Formula; Symmetry; Method; Imaginary part of the dielectric constant at a wavelength of 633 nm
tetragonal YMnPt6; No. 123; ML-r2SCAN meta-GGA; 24
rhombohedral Hf5AlZn2Co2N4; No. 160; ML-r2SCAN meta-GGA; 18
monoclinic NiTiO; No. 14; ML-r2SCAN meta-GGA; 17
orthorhombic SIn5; No. 51; ML-r2SCAN meta-GGA; 28
rhombohedral Ba2Ag6Ge3; No. 167; ML-r2SCAN meta-GGA; 19
tetragonal Fe2Pt; No. 139; ML-r2SCAN meta-GGA; 22
CaMnNi2; R-3m; ML-r2SCAN meta-GGA; 16
tetragonal NbCoB2; No. 119; ML-r2SCAN meta-GGA; 23
tetragonal SrBa3Zn4; No. 123; ML-r2SCAN meta-GGA; 13
cubic Mg2MnFe9GeRu; No. 195; ML-r2SCAN meta-GGA; 23
cubic NdIr3P; No. 221; ML-r2SCAN meta-GGA; 24
La6PdP3F2; C2/m; ML-r2SCAN meta-GGA; 5
cubic ScOs2Ga; No. 225; ML-r2SCAN meta-GGA; 7
orthorhombic BaMg5Fe7; No. 44; ML-r2SCAN meta-GGA; 16
trigonal Be10Zn15Ir4Pt6; No. 143; ML-r2SCAN meta-GGA; 17
triclinic Ti4ZnIr3W; No. 1; ML-r2SCAN meta-GGA; 33
MgPt5Sn; P4/mmm; ML-r2SCAN meta-GGA; 29
Rh2ZrAl; Fm-3m; ML-r2SCAN meta-GGA; 13
hexagonal CaCu2HfSi; No. 186; ML-r2SCAN meta-GGA; 19
ScNb3Zn4; P4/mmm; ML-r2SCAN meta-GGA; 26
cubic Ca6Mg2Rh; No. 225; ML-r2SCAN meta-GGA; 6
tetragonal Sr2BiIn8; No. 123; ML-r2SCAN meta-GGA; 19
tetragonal ZrV5Cu3Si4; No. 87; ML-r2SCAN meta-GGA; 21
rhombohedral As8S3; No. 166; ML-r2SCAN+rVV10; 19
triclinic Th3MnSb3TeS3; No. 1; ML-r2SCAN meta-GGA; 10
monoclinic Hf3Al5Zn5Cu3Pd8; No. 12; ML-r2SCAN meta-GGA; 16
tetragonal Nb2VRu; No. 123; ML-r2SCAN meta-GGA; 33
Al8Ge; I4/mmm; ML-r2SCAN meta-GGA; 33
hexagonal Zr4NiSbTe2As3; No. 187; ML-r2SCAN meta-GGA; 14
tetragonal Ba2Mg3AgSn4; No. 115; ML-r2SCAN meta-GGA; 14
tetragonal RhAuBi2; No. 128; ML-r2SCAN meta-GGA; 25
monoclinic Ba4Ni2Te12RuW; No. 5; ML-r2SCAN meta-GGA; 11